Estimates for ideal, clean interfaces

Crystal	Method	Remark	Work of separation [J/m²]
P-42<sub>1</sub>c Pd<sub>4</sub>Se(100) on Pmmn Cu<sub>3</sub>Al(100)	surrogate r2SCAN+rVV10	-	3.6
Pnma YCuS<sub>2</sub>(100) on Pbcn Rh<sub>2</sub>S<sub>3</sub>(100)	surrogate r2SCAN+rVV10	-	0.81
P63/mmc WSe2(0001) on P-4m2 InGaAs2(100) [zincblende (110)]	surrogate r2SCAN+rVV10	-	0.3
I4/mmm Bi<sub>2</sub>O<sub>2</sub>Te(112) on P4<sub>2</sub>/mbc PdSe(100)	surrogate r2SCAN+rVV10	-	0.82
P2<sub>1</sub>/c HfO<sub>2</sub>(11-1) on Pnma BiF<sub>3</sub>(010)	surrogate r2SCAN+rVV10	-	1.38
P63/mmc V2AlC(0001) on P312 SrGeTeO6(11-20)	surrogate r2SCAN+rVV10	this method failed a lab check: work of separation	4.73
Au(001) on TiSi(001) (FeB structure)	surrogate r2SCAN+rVV10	this method has passed no lab check, and failed one on pairs that react	2.73
P6<sub>3</sub>/mmc Co(0001) on F-43m BP(111)B	surrogate r2SCAN+rVV10	this method failed a lab check: work of separation	2.77
Pm-3m PrHg(100) on I4mm Pb2ZrTiO6(110) [perovskite (100)]	surrogate r2SCAN+rVV10	this method failed a lab check: work of separation	1.98
Fd-3m ZrW2(100) on Amm2 KNbO3(010)	surrogate r2SCAN+rVV10	this method failed a lab check: work of separation	1.92
Im-3m Mo(110) on P6<sub>3</sub>/mmc AlTi<sub>4</sub>N<sub>3</sub>(0001)	surrogate r2SCAN+rVV10	-	5.78
P6<sub>3</sub>/mmc Lu(10-11) on C2/m TiO(201)	surrogate r2SCAN+rVV10	-	2.58